Approximate values from a learned model (not first-principles results)

| formula | space group | case | functional | result |
|---|---|---|---|---|
| Na2Pt6Se3S3 | P-3 | - | ML-r2SCAN+rVV10 | cohesive energy (E_coh) 4.55 eV atom⁻¹ |
| AgHg6H9IBr3 | C2/m | - | ML-r2SCAN shifted to the HSE06 gap | limiting efficiency of a 0.5-micrometre-thick solar cell based on the direct absorption spectrum 8.2 % |
| S2ZnMoN4 | I-42m | - | ML-r2SCAN | Fröhlich polaron constant α of conduction electrons 1.02 |
| NaLaNdPtO9 | P1 | at T = 300 K | ML-r2SCAN | phonon frequency below which 90% of the heat is carried 118 1/cm |
| Au6CoSn2 | Fm-3m | - | ML-r2SCAN | elastic constant C11 137 GPa |
| (100)-oriented LuInO3 surface | Pnma | from the bulk band edges | ML-r2SCAN | electron affinity (EA) 3.07 eV |
| Ta13Si2 | C2/m | - | ML-r2SCAN | Pugh's ductility index (B/G) 2.89 |
| C14H15Cl2OSe | P-1 | - | ML-r2SCAN+rVV10 shifted to the HSE06 gap | estimated absorption threshold measured from the band-gap energy 0.049 eV |